amorphous Ga32Se60Te8
functional: ML-r2SCAN+rVV10
remark: a learned potential made the glass
Young's modulus of elasticity: 27.4 GPa

glassy SiO<sub>2</sub>-Al<sub>2</sub>O<sub>3</sub>-GeO<sub>2</sub>-B<sub>2</sub>O<sub>3</sub> (26.1 mol% GeO<sub>2</sub>, 16.8 mol% Al<sub>2</sub>O<sub>3</sub> and 7.5 mol% B<sub>2</sub>O<sub>3</sub>, balance SiO<sub>2</sub>)
functional: ML-r2SCAN+rVV10
remark: a learned potential made the glass
Young's modulus of elasticity: 63 GPa

glassy Ge<sub>7</sub>S<sub>8</sub>Se<sub>85</sub>
functional: ML-r2SCAN+rVV10
remark: a learned potential made the glass
Young's modulus of elasticity: 11.6 GPa

glassy W<sub>0.78</sub>La<sub>0.22</sub>O<sub>2.67</sub>
functional: ML-r2SCAN+rVV10
remark: a learned potential made the glass
Young's modulus of elasticity: 38.7 GPa

amorphous Al86H11Ni3 at 1.950 g/cm³
functional: ML-r2SCAN+rVV10
remark: a learned potential made the glass
Young's modulus of elasticity: 80 GPa

glassy HfO<sub>2</sub>-PbO-SrO-Ta<sub>2</sub>O<sub>5</sub> (34.4 mol% PbO, 16.7 mol% SrO and 4.2 mol% Ta<sub>2</sub>O<sub>5</sub>, balance HfO<sub>2</sub>)
functional: ML-r2SCAN+rVV10
remark: a learned potential made the glass
Young's modulus of elasticity: 67 GPa

a-B<sub>6</sub>Co<sub>71</sub>Mo<sub>6</sub>Ti<sub>17</sub>
functional: ML-DFT (r2SCAN)
remark: a learned potential made the glass; the modulus is about 15% above a fully relaxed glass's
Young's modulus of elasticity: 154 GPa

amorphous Ta47Ge23Sn23Ga7 oxide
functional: ML-r2SCAN+rVV10
remark: a learned potential made the glass
Young's modulus of elasticity: 89 GPa